Surrogate-model predictions

monoclinic HfO2 [P21/c], F on O's site next to Nb on Hf's site
functional: surrogate DFT-HSE06
remark: shallow levels aren't counted
(0/1+) defect level above the top of the valence band: 4.12 eV

hexagonal gallium nitride, (As(N) + Cl(i)) complex
functional: ML-predicted DFT-HSE06
remark: shallow levels aren't counted
(0/1+) defect level above the top of the valence band: 2.44 eV

beta-silicon nitride, (B(Si) + Se(N)) complex
functional: estimated DFT-HSE06
remark: shallow levels aren't counted
(2-/0) defect level above the top of the valence band: 5.37 eV

monoclinic ZrO2 [P21/c], Lu on Zr's site next to O on Zr's site
functional: surrogate DFT-HSE06
remark: shallow levels aren't counted
(1-/0) defect level above the top of the valence band: 1.66 eV

diamond cubic silicon [Fd-3m], (Pt(Si) + Si(i)) complex
functional: ML-predicted DFT-HSE06
remark: shallow levels aren't counted
(1-/0) defect level above the top of the valence band: 0.93 eV

zincblende indium phosphide [F-43m], (Mo(In) + Va(P)) complex
functional: surrogate DFT-HSE06
remark: shallow levels aren't counted
(1-/0) defect level above the top of the valence band: 1.21 eV

ordered Hf0.5Zr0.5O2 [Pc], (F(O) + Fe(Hf)) complex, long-range-ordered alloy
functional: estimated DFT-HSE06
remark: shallow levels aren't counted
(1-/0) defect level above the top of the valence band: 3.05 eV

2H-tungsten disulfide, (In(W) + Mg(W)) complex
functional: ML-estimated DFT-HSE06
remark: shallow levels aren't counted
(3-/2-) defect level above the top of the valence band: 1.21 eV

InGaZnO4 [P2/m], B on Zn's site next to N on O's site, an ordered alloy
functional: ML-DFT-HSE06
remark: shallow levels aren't counted
(4+/5+) defect level above the top of the valence band: 0.76 eV

cubic indium oxide, (Hf(In) + N(i)) complex
functional: surrogate DFT-HSE06
remark: shallow levels aren't counted
(0/1+) defect level above the top of the valence band: 1.66 eV

2H-molybdenum disulfide [P6_3/mmc], (Ca(Mo) + Re(Mo)) complex
functional: estimated DFT-HSE06
remark: shallow levels aren't counted
(1-/0) defect level above the top of the valence band: 0.21 eV

wurtzite AlN [P63mc], Na on Al's site next to interstitial O
functional: ML-estimated DFT-HSE06
remark: shallow levels aren't counted
(4-/2-) defect level above the top of the valence band: 4.08 eV

ceria (CeO2), Fe on Ce's site next to interstitial Mn
functional: ML-predicted DFT-HSE06
remark: shallow levels aren't counted
(4+/5+) defect level above the top of the valence band: 0.74 eV

α-quartz SiO2 [P3221], interstitial F next to interstitial Li
functional: ML-predicted DFT-HSE06
remark: shallow levels aren't counted
(2-/0) defect level above the top of the valence band: 7.61 eV

α-alumina, (Na(i) + Na(i)) complex
functional: surrogate DFT-HSE06
remark: shallow levels aren't counted
(0/2+) defect level above the top of the valence band: 6.84 eV

4H-SiC [P63mc], As on Si's site next to S on Si's site
functional: ML-estimated DFT-HSE06
remark: shallow levels aren't counted
(2+/3+) defect level above the top of the valence band: 1.26 eV